Neural-network predictions:

* Zn$_3$Y/a-Al$_2$O$_3$ interface: ML-DFT-r2SCAN (remark: a learned potential made the glass) unrelaxed W$_{sep}$ 2.03 J/m2
* largely disordered C$_3$La/a-HfO$_2$ interface, interfacial oxygen 2 nm⁻²: ML-DFT-r2SCAN (remark: a learned potential made the glass; this method failed a lab check) eWF 3.74 eV
* Ge1 Li5 P3 Rb2 Te1 in P2: ML-r²SCAN+rVV10, quasi-harmonic to first order average linear CTE at room temperature (r2SCAN) 25.1 ×10⁻⁶ K⁻¹
* copper diselenide/zinc oxide (10$\bar{1}$0) Schottky contact: ML-r²SCAN with HSE06 band edges (remark: this method failed a lab check) Φ$_{Bn}$ 0.76 eV
* CoIn3 on H-terminated diamond(001): ML-r²SCAN with HSE06 band edges (remark: this method failed a lab check) Φ$_{Bn}$ 4.91 eV
* bismuth selenide monolayer in contact with Td-MoTe$_2$: ML-r²SCAN+rVV10 with HSE06 band edges (remark: this method failed a lab check) Φ$_{Bn}$ -0.47 eV
* Ca1 Se2 Sn1 in R$\bar{3}$m: ML-HSE06 with spin-orbit coupling where it matters m$_e$* 0.276 mₑ
* junction between PbHf$_x$Ti$_{1-x}$O$_3$ (x = 0.75) and potassium niobate grown on SrTiO$_3$(001): an ML model of a dielectric-dependent hybrid + SOC (remark: this method failed a lab check) E$_v$(PbHf$_{0.75}$Ti$_{0.25}$O$_3$) - E$_v$(KNbO$_3$) 1.04 eV
* WSi$_2$N$_4$ monolayer in contact with niobium disulfide: ML-r²SCAN+rVV10 with HSE06 band edges (remark: this method failed a lab check) Φ$_{Bn}$ 2.39 eV
* Ag6 Au2 Br14 Rb3 Rh3 in P2$_1$: ML-DFT-r2SCAN K$_0$ 20.7 GPa
* Ac1 Cu1 O2 in R$\bar{3}$m: ML-r²SCAN+U K$_0$ 98 GPa
* Zr$_6$FeAl$_2$/germanium(100) Schottky contact: ML-r²SCAN with HSE06 band edges (remark: this method failed a lab check) Φ$_{Bn}$ 0.41 eV
* Pb$_3$Ni/a-SiO$_2$ interface: ML-DFT-r2SCAN (remark: a learned potential made the glass; this method failed a lab check) eWF 3.95 eV
* Sb1 Tc3(10$\bar{1}$2) in P6$_3$/mmc: ML-DFT-r2SCAN surface energy γ 1.35 J/m2
* GeSiSe glass (atomic ratio Ge:Si:Se = 18:23:59): ML-r²SCAN with HSE06's shift (remark: a learned potential made the glass; this method failed a lab check) predicted E$_g$ (Tauc) 1.75 eV
* Hf5 O8(2 0 $\bar{1}$) in C2/m: ML-DFT-r2SCAN E$_{vac}$ − E$_F$ 3.23 eV
* InGeSiTe glass (atomic ratio In:Ge:Si:Te = 14:15:29:42): ML-r²SCAN with HSE06's shift (remark: a learned potential made the glass; this method failed a lab check) predicted E$_g$ (Tauc) 0.64 eV
* glassy FeNbB (atomic ratio Fe:Nb:B = 57:10:33): ML-DFT-r2SCAN (remark: a learned potential made the glass) dens. 7.25 g cm⁻³
* Cr2 Ge1 N4 Sn1 in Pna2$_1$: ML-r²SCAN+rVV10 elastic shear modulus 72 GPa
* Eu3 Gd3 La26 O46 in C2: ML-DFT-r2SCAN electronic contribution to the dielectric constant 4.73
* W2OS3 in Pm, O on W's site, in the growth that favours it most: ML-r²SCAN+rVV10 with HSE06 band edges (remark: further charges may be stable) E$_{form}$ (E$_F$ at midgap) 4.74 eV
* CuAu(101) on top of scheelite-structured barium tungstate (001): ML-r²SCAN+rVV10 with HSE06 band edges Φ$_{Bn}$ 2.45 eV
* Si0.96875Sn0.03125/Si0.9375Ge0.0625 on Si0.75Ge0.25(001): ML-HSE06 + SOC (remark: this method failed a lab check) E$_c$(Si$_{0.9375}$Ge$_{0.0625}$) - E$_c$(Si$_{0.96875}$Sn$_{0.03125}$) -0.02 eV
* Ga3AlP4 in P-43m: ML-DFT-r2SCAN total (electronic + ionic) dielectric constant 10.9